crystal	symmetry	case	method	remark	result
Sn(100) on VN(110) (rock salt structure)	-	-	ML-r²SCAN+rVV10	this method failed a lab check	work of separation W$_{sep}$ 1.78 J/m^2
NaMn$_2$ScO$_4$	R-3m	-	ML-r²SCAN+U	-	bulk modulus B$_0$ 129 GPa
amorphous Si–Al–O–N (22.9 at.% Si, 20.3 at.% Al, 17.6 at.% O and 39.2 at.% N)	-	-	ML-r²SCAN+rVV10	a learned potential made the glass	ΔE$_{form}$ -1.74 eV per atom
P6/mmm MgB2(10-11) on R-3 CaSnO3(0001)	-	-	ML-r²SCAN+rVV10	this method failed a lab check	work of separation W$_{sep}$ 1.01 J/m^2
Pnma LaBO3(100) on C2/c SrGa4O7(001)	-	-	ML-r²SCAN+rVV10	this method failed a lab check	work of separation W$_{sep}$ 1.72 J/m^2
NiTiWO$_6$	P-31c	-	ML-r2SCAN	-	static dielectric constant κ 31.2
interface of InGaSb (In fraction 0.0625) with GaN on GaN(0001)	-	-	ML-HSE06 + spin-orbit coupling	this method failed a lab check	conduction band discontinuity ΔE$_c$ (positive if higher in the second layer) 0.21 eV
RuAl(110)/WSi$_2$(101) interface	-	-	ML-r²SCAN+rVV10	this method failed a lab check	work of separation W$_{sep}$ 4.05 J/m^2
Pt(110)/1L-arsenene	-	-	ML-r²SCAN+rVV10	-	unrelaxed work of adhesion 2.74 J/m^2
gadolinium oxytelluride (Gd$_2$O$_2$Te)	Pmmn	(021) facet, from the bulk band edges	ML-HSE06	-	ionisation energy 4.65 eV
interface of InGaP (In fraction 0.9375) with Si$_{0.4375}$Ge$_{0.5}$Sn$_{0.0625}$ on In$_{0.3125}$Ga$_{0.6875}$As(001)	-	-	ML-HSE06 + spin-orbit coupling	this method failed a lab check	conduction band discontinuity ΔE$_c$ (positive if higher in the second layer) -0.08 eV
Sc$_3$LaCo$_2$	P4/mmm	-	ML-r2SCAN	without LO-TO splitting	highest Γ-point phonon frequency 245 1/cm
HgRh$_2$Se$_4$	Fd-3m	$\mathrm{Tb_{Hg}}$ center	ML-r²SCAN with HSE06 band edges	further charges may be stable; 4f levels left out	(+/0) thermodynamic transition level above the valence band edge 0.97 eV
TiV4O12	R-3	-	ML-r²SCAN+U	-	bulk modulus B$_0$ 29.6 GPa
CsOS	Pmma	-	ML-r²SCAN+rVV10	without LO-TO splitting	highest Γ-point phonon frequency 1201 1/cm
Ba$_2$PtSn$_2$	C2/m	-	ML-r2SCAN	-	formation energy from the elements -0.82 eV per atom
La$_4$IrTeSe$_2$	P2/m	-	ML-r²SCAN+rVV10	-	modulus of rigidity (G) 30.2 GPa
interface of SiGe (Ge fraction 0.125) with SiGe (Ge fraction 0.65625) on Si$_{0.75}$Ge$_{0.25}$(110)	-	-	ML-HSE06 + spin-orbit coupling	this method failed a lab check	valence band discontinuity ΔE$_v$ (positive if higher in the first layer) -0.52 eV
amorphous Zn$_{27.4}$Mg$_{10.2}$In$_7$W$_{1.9}$O$_{53.6}$	-	-	ML-r²SCAN+rVV10	a learned potential made the glass	volumetric mass density 5.48 g/cc
Al$_2$In$_4$O$_9$	P321	-	ML-HSE06	-	predicted band-gap energy 3.64 eV
Rb4As2S5	Cm	(20-1) surface	ML-r²SCAN+rVV10	-	E$_{surf}$ 0.26 J/m^2
K$_3$Rb$_2$Tl$_5$Cl$_{20}$	C2/c	-	ML-r²SCAN+U+rVV10	-	predicted band-gap energy 2.37 eV
YICl2	P-1	-	ML-r²SCAN+rVV10	-	m$_h$ 1.94 m_e
interface of InGaAs (In fraction 0.5625) with In$_{0.3125}$Ga$_{0.6875}$As$_{0.25}$Sb$_{0.75}$ on In$_{0.375}$Ga$_{0.625}$As(110)	-	-	ML-HSE06 + spin-orbit coupling	this method failed a lab check	conduction band discontinuity ΔE$_c$ (positive if higher in the second layer) 0.42 eV
P42/nmc Zn3P2(001) on P3121 Te(10-10)	-	-	ML-r²SCAN+rVV10	this method failed a lab check	work of separation W$_{sep}$ 0.60 J/m^2
AlLi$_2$Si$_2$	C2/m	-	ML-r²SCAN+rVV10	-	bulk modulus B$_0$ 56 GPa
interface of GaAsP (P fraction 0.6875) with InAlP (In fraction 0.375) on Si$_{0.375}$Ge$_{0.625}$(001)	-	-	ML-HSE06 + spin-orbit coupling	this method failed a lab check	valence band discontinuity ΔE$_v$ (positive if higher in the first layer) 0.56 eV
Cu$_2$OF$_2$	Fddd	-	ML-HSE06	-	high-frequency dielectric constant 3.00
Mo(111)/1L-TiS$_3$	-	-	ML-r²SCAN+rVV10	-	unrelaxed work of adhesion 5.39 J/m^2
interface between PtTe$_2$ and O-terminated diamond(111)	-	-	ML-r2SCAN	-	interfacial energy -1.91 J/m^2
RaLa2Co2ThO8	P4/mmm	(102) surface	ML-r2SCAN	-	ionisation energy 3.74 eV
PbBi2CdO6	R3	-	ML-HSE06	-	predicted band-gap energy 3.09 eV